# Predictions of a model fitted to DFT (not calculations)

MgHg15Sr16O32 (C2/m, no. 12) was studied in ML-r²SCANh, where its estimated band gap equals 3.48 eV.
Tc2O3(PO4)2 (Pnma, no. 62) was studied in ML-r²SCAN, where its estimated band gap equals 0.67 eV.
Y4Zn8Fe3Au17 (P21/m, no. 11) was studied in ML-r²SCAN, where its estimated band gap equals 0.00 eV.
Within ML-r²SCAN, BaPd2ZnAl (I-4m2, no. 119) is found to have an estimated band gap of 0.00 eV.
FePtNbO6 (P-31c, no. 163) was studied in ML-r²SCAN+U, where its estimated band gap equals 1.54 eV.
Within ML-r²SCAN, Sc5CBi2Y (P4/mmm, no. 123) is found to have an estimated band gap of 0.00 eV.
NaCu7In8S16 (I-4, no. 82) was studied in ML-r²SCAN, where its estimated band gap equals 0.42 eV.
Within ML-r²SCAN+U, Ba2NiSbO6 (Fm-3m, no. 225) is found to have an estimated band gap of 0.00 eV.
Within ML-r²SCAN, ZrSnB2O3N2 (P312) is found to have an estimated band gap of 2.41 eV.
In5SbTe5S8 (P-42m, no. 111) was studied in ML-SCAN, where its estimated band gap equals 0.64 eV.
Within ML-r²SCAN, ScPd7Al2 (I4/mmm, no. 139) is found to have an estimated band gap of 0.00 eV.
Ni10Os5Pt4Rh5 (C2/m, no. 12) was studied in ML-r²SCAN, where its estimated band gap equals 0.00 eV.
Ag3SiS4 (I-42m, no. 121) was studied in ML-r²SCAN, where its estimated band gap equals 0.00 eV.
Ra7Li14Be3P16 (P21/c, no. 14) was studied in ML-r²SCAN, where its estimated band gap equals 0.74 eV.
Within ML-r²SCAN, Al2Pt6Cu (Fmmm, no. 69) is found to have an estimated band gap of 0.00 eV.
Within ML-rev-vdW-DF2, TlSrPbBiAsCl5 (Pmn21, no. 31) is found to have an estimated band gap of 0.72 eV.
Within ML-r²SCAN+rVV10, LiPuTa2Te2 (P4/nmm, no. 129) is found to have an estimated band gap of 0.00 eV.
Within ML-r²SCAN, MgCuZn2 (Pmmn, no. 59) is found to have an estimated band gap of 0.00 eV.
Within ML-r²SCAN, Ge2MoO7 (P21212) is found to have an estimated band gap of 2.82 eV.
Ga2SnIrPt (Cm, no. 8) was studied in ML-r²SCAN, where its estimated band gap equals 0.00 eV.
Within ML-r²SCAN, Mo2BSe (P63/mmc, no. 194) is found to have an estimated band gap of 0.00 eV.
CaLa10MgSi4 (I4/mcm, no. 140) was studied in ML-r²SCAN, where its estimated band gap equals 0.00 eV.
Within ML-r²SCAN+U, Ti3Ta2V4MoO20 (Cmm2, no. 35) is found to have an estimated band gap of 0.75 eV.
Ca3LaY8H24 (I4/mmm, no. 139) was studied in ML-r²SCAN, where its estimated band gap equals 0.00 eV.